All values below are estimates from a machine-learned model of what the named method would give, not calculations or measurements. Some random noise has been added.

Within ML-DFT (r2SCAN), the interface segregation energy (referenced to the dopant inside the semiconductor, negative if the best interface site attracts it) for one Pd atom in an interstitial position placed at the scandium dodecaboride-on-silicon(100) interface (remark: an idealized interface) comes to about -1.98 eV.
With ML-DFT (r2SCAN), the dopant segregation energy for the Ru2Si/SiGe(110) heterointerface hosting Bi on a host lattice site (remark: an idealized interface) is -1.23 eV.
The ML-DFT (r2SCAN) prediction for the interfacial segregation energy (energy at the preferred interface site, taking the semiconductor interior as zero) of interstitial Cu at the Sc5Si3/silicon(111) interface (remark: an idealized interface) is -1.5 eV.
Evaluating the minimum segregation energy (interface minus semiconductor interior, at the most favourable site) for an extra Ti atom between lattice sites at an interface site in the Rh2Si/silicon(110) stack (remark: an idealized interface) with ML-DFT (r2SCAN) gives -2.08 eV.
The predicted segregation energy (energy change on moving the dopant from inside the semiconductor to its most stable interface site) for a single Na interstitial at the interface of Si3Ge(001) with an overlayer of a-Al0.5Ca0.5O0.91N0.23 (remark: an idealized interface; a learned potential made the glass), using ML-DFT (r2SCAN), is -2.0 eV.
We consider the NbPtSi/germanium(100) interface with the Fe_i defect (remark: an idealized interface), for which the ML-DFT (r2SCAN) interface segregation energy (referenced to the dopant inside the semiconductor, negative if the best interface site attracts it) is -2.7 eV.
With the ML-DFT (r2SCAN) functional, the bulk-to-interface segregation energy for Sn at a site normally held by Si at the SiGe(100) face beneath a layer of gold (fcc) (remark: an idealized interface) works out to -0.6 eV.
The table lists the ML-DFT (r2SCAN) segregation energy (negative when the best interface site is more stable than a site inside the semiconductor) for interstitial Ti at the interface between a-Al0.6Hf0.4O1.7 and SiGe(100) (remark: an idealized interface; a learned potential made the glass) as -1.9 eV.
With ML-DFT (r2SCAN), the bulk-to-interface transfer energy (dopant energy at the best interface site minus that in the semiconductor) for substitutional Zn on the Si site at the cobalt disilicide (fluorite type)/SiGe(100) interface (remark: an idealized interface) is about -0.8 eV.
With the ML-DFT (r2SCAN) functional, the solute segregation energy (energy with the dopant at its preferred interface site less that with it in the semiconductor) for substitutional Sb at the V3Pt (relaxed from COD 1538794)/silicon(111) interface (remark: an idealized interface) works out to -0.7 eV.
